Estimates, from a fitted model

Columns: ML-estimated band-gap energy [electron volts]; ML-estimated shear modulus [GPa]; ML-estimated highest phonon frequency [cm⁻¹]
NaLa5C2Cl10: 2.79 17.0 577
calcium rhenium chromium oxide Ca2ReCrO6: 0.32 87 761
gallium nickel selenide Ga2Ni3Se6: 0.94 24.5 281
SrGe2PbO6 (C2/c): 3.75 39.8 862
Gd3W0.25Mo0.75O6Cl3: 3.21 43.3 790
Li0.95Zn0.05Ge1.93Ga0.07N3 (Cmc21): 3.79 90 865
SrCdSiSe4: 2.91 18.8 429
Li0.94K0.06CdP: 1.32 37.5 325
EuBSb2O8: 3.00 58 1092
CeCaN2 (P63/mmc): 1.97 66 601
copper carbide Cu0.05C0.95: 1.74 100 1630
K3Bi1.4Sb0.6Br9: 2.39 6.9 208
erbium europium chloride Er0.9Eu0.1Cl3: 5.11 11.1 304
Ho2S0.06O2.94: 5.23 67 621
Cs2AgBi0.08Sb0.92Br6: 2.14 9.0 186
BaAg2SiSe4: 1.79 15.9 407
HoBrO4: 4.73 30.4 796
Ge0.2Si0.8S: 1.90 18.6 556
MoNdS3: 0.84 49.2 385
magnesium beryllium gallium telluride Mg0.99Be0.01Ga2Te4: 1.80 16.5 289
Ag2Al1.92Mn0.08SiSe6: 2.60 18.0 458
potassium gallium antimonide K3GaSb2: 0.95 8.8 230
tantalum zinc sulfide Ta2ZnS6: 1.08 23.6 417
Rb4Sc2CuSb2Br18: 2.17 6.1 256